Wherever a method is named below, the value is a machine-learned estimate of what it would give, not a calculation or measurement. Some random noise has been added.

Density functional theory with ML-estimated r2SCAN+rVV10 puts the relaxed adhesion energy (work per area to split the interface, minimized over which surface keeps the impurity) for CoAl (110) bonded to ZrO2 (-111) (baddeleyite type) with F at a dose of 1.4e15 cm^-2 in between (remark: this method failed a lab check: a work of adhesion's change between two substrates) at 0.9 J m-2.
Note that the ML-estimated HSE06 hybrid DFT E<sub>b</sub> (neutral pair from neutral constituents, energy cost of separating the pair) for the vacancy–Zr complex (Vac<sub>Ge</sub>–Zr<sub>Ge</sub>) in zinc-blende Si<sub>0.5</sub>Ge<sub>0.5</sub> (F-43m, no. 216, ordered arrangement of the alloy atoms) is about 2.9 eV.
The ML-estimated HSE06 hybrid DFT functional places the pair binding energy (energy cost of separating the pair) for neutral defects for the (Al_i–Va_Ga) defect complex in GaSb-I at about 3.6 eV.
ML-estimated HSE06 hybrid DFT binding energy of the added interstitial for the defect in diamond-cubic Ge (No. 227) made by adding interstitial F to a single Ga2V defect (remark: all defects neutral): 2.63 eV.
For the AgMg (110)/CuAl2-type W2B (101) boundary decorated with 1.2e15 B atoms per square centimetre (remark: this method has passed no lab check, and failed one on pairs that react), the relaxed separation work at the ML-estimated r2SCAN+rVV10 level of theory is 2.34 J m-2.
At the ML-estimated r2SCAN meta-GGA level, the best-site segregation energy for the W interstitial at the interface that Ge (001) forms with PdIn (CsCl type) (remark: an idealized interface) is -2.1 eV.
Going by ML-estimated r2SCAN meta-GGA, the relaxed film-substrate work of separation for the TiN (001)/pseudobrookite-type Ta3N5 (110) junction incorporating 1.2e15 atoms/cm² of Cr (remark: not checked against measurements) should be 2.4 J m-2.
